Calculated results with some random noise added

compound	symmetry	case	theory	remark	result
4H-silicon carbide	P63mc	As-Ti pair (As_{Si}–Ti_{Si})	approximate HSE06	-	Eb (isolated defects minus complex) for (As_{Si}–Ti_{Si})[+1] from As_{Si}[+1] + Ti_{Si}[0] -0.29 eV
β-gallium oxide	C2/m	Ca-Ge pair (Ca_{Ga}–Ge_{Ga})	approximate HSE06	-	Eb (isolated defects minus complex) for (Ca_{Ga}–Ge_{Ga})[0] from Ca_{Ga}[-1] + Ge_{Ga}[+1] 0.38 eV
ferroelectric orthorhombic hafnium oxide	-	Ti-vacancy pair (Ti_{Hf}–V_{O})	approximate HSE06	-	Eb (isolated defects minus complex) for (Ti_{Hf}–V_{O})[-2] from Ti_{Hf}[-2] + V_{O}[0] -0.05 eV
HfZrO4	Pc	Mg on Hf's site next to Sr on Hf's site, an ordered alloy	approximate HSE06	-	Eb (isolated defects minus complex) for Fermi energy at mid-gap -0.84 eV
α-alumina	-	Ga-N pair (Ga_{Al}–N_{O})	approximate HSE06	Ga_Al–N_O(+4) may not be converged; N_O(+4) may not be converged	Eb (isolated defects minus complex) for (Ga_{Al}–N_{O})[+4] from Ga_{Al}[0] + N_{O}[+4] -0.02 eV
wurtzite GaN	P63mc	O on N's site next to Sc on Ga's site	approximate HSE06	-	Eb (isolated defects minus complex) for (O_{N}–Sc_{Ga})[+1] from O_{N}[+1] + Sc_{Ga}[0] 0.5 eV
diamond cubic silicon	-	As-As pair (As_{Si}–As_{Si})	approximate HSE06	-	Eb (isolated defects minus complex) for (As_{Si}–As_{Si})[0] from As_{Si}[+1] + As_{Si}[+1] + 2 e⁻ 0.14 eV
monoclinic zirconia	-	Cl-Sr pair (Cl_{O}–Sr_{Zr})	approximate HSE06	the host may rearrange around Sr_Zr(0)	Eb (isolated defects minus complex) for neutral pair from neutral constituents 4.51 eV
InGaZnO4	P2/m	Li on Zn's site next to interstitial F, an ordered alloy	approximate HSE06	Li_Zn–F_i can rearrange into a lower defect; F_i can rearrange into a lower defect	Eb (isolated defects minus complex) for Fermi energy at the conduction band edge -0.26 eV
wurtzite zinc oxide	-	In-H pair (In_{Zn}–H_{i})	approximate HSE06	-	Eb (isolated defects minus complex) for (In_{Zn}–H_{i})[0] from In_{Zn}[+1] + H_{i}[+1] + 2 e⁻ -0.8 eV
alpha-quartz SiO2	P3221	Sn on Si's site next to Sn on Si's site	approximate HSE06	-	Eb (isolated defects minus complex) for Fermi energy at the valence band edge -0.07 eV
alpha-quartz germanium dioxide	-	Y-Y pair (Y_{Ge}–Y_{Ge})	approximate HSE06	Y_Ge can rearrange into a lower defect	Eb (isolated defects minus complex) for (Y_{Ge}–Y_{Ge})[0] from Y_{Ge}[0] + Y_{Ge}[0] 2.75 eV
hexagonal La2O3	P-3m1	Sr on La's site next to a vacancy of La	approximate HSE06	the host may rearrange around Sr_La–v_La(-2); the host may rearrange around v_La(-1)	Eb (isolated defects minus complex) for (Sr_{La}–V_{La})[-2] from Sr_{La}[-1] + V_{La}[-1] 0.4 eV
2H-molybdenum disulfide	P63/mmc	P-H pair (P_{S}–H_{i})	approximate HSE06	-	Eb (isolated defects minus complex) for Fermi energy at mid-gap 1.81 eV
wurtzite AlN	P63mc	S on N's site next to interstitial N	approximate HSE06	-	Eb (isolated defects minus complex) for (S_{N}–N_{i})[+1] from S_{N}[+1] + N_{i}[0] -0.66 eV
BN	F-43m	Mg on B's site next to a vacancy of B	approximate HSE06	Mg_B–v_B(0) can rearrange into a lower defect; Mg_B–v_B can rearrange into a lower defect	Eb (isolated defects minus complex) for (Mg_{B}–V_{B})[0] from Mg_{B}[0] + V_{B}[0] 1.26 eV